ML estimates for materials that may not exist:

Task: estimate the ML-HSE06+SOC result for GaAs/In0.5Al0.5As0.5P0.5, strained to GaAs0.5Sb0.5 (001).
Answer: estimated first layer's gap 0.68 eV

Task: estimate the ML-HSE06+SOC result for In0.25Al0.3125Ga0.4375N/In0.1875Ga0.8125N on AlN(0001).
Answer: estimated first layer's gap 2.76 eV